Neural-network predictions (not simulated directly).

rhombohedral YbPuO₄ in R-3m, no. 166 was studied in ML-r2SCAN shifted to the HSE06 gap, where its birefringence in the long-wavelength limit equals 0.176.